Machine-learning estimates, not calculations

Q: What does ML-DFT-r2SCAN give for diffusion of the I_O-V_O complex in zircon-type ZrSiO₄ (q=+1)?
A: The migration barrier is 4.17 eV.

Task: estimate the ML-estimated DFT-r2SCAN result for Bi migration by the interstitial mechanism in Si2N2O (Cmc21) (orthorhombic, charge +1).
Answer: migration barrier 0.99 eV

Q: What does estimated DFT-r2SCAN give for arsenic diffusing interstitially in zinc-blende ZnS (q=-1)?
A: The migration barrier is 0.84 eV.

Q: What does ML-predicted DFT-r2SCAN give for manganese diffusing interstitially in rutile titanium dioxide (q=+3)?
A: The migration barrier is 1.1 eV.